{"formula": "non-crystalline La₂O₃-HfO₂-PbO-Bi₂O₃ (molar ratio 26.2:40.3:25.5:8.1)", "xc": "ML-r2SCAN+rVV10", "remark": "a learned potential made the glass", "elastic modulus [GPa]": 71}
{"formula": "non-crystalline Ta₂O₅-Al₂O₃-TiO₂ (molar ratio 48.2:27.2:24.6)", "xc": "ML-r2SCAN+rVV10", "remark": "a learned potential made the glass", "elastic modulus [GPa]": 104}